{"compound": "Br8GeMg3", "space_group": "R-3m", "method": "ML-r2SCAN+U+rVV10", "hole mass (in the ab plane) [m_e]": 1.7}
{"compound": "CaLaRbSe3", "space_group": "Cmcm", "method": "ML-r²SCAN", "r2SCAN gap without the coupling [eV]": 2.6}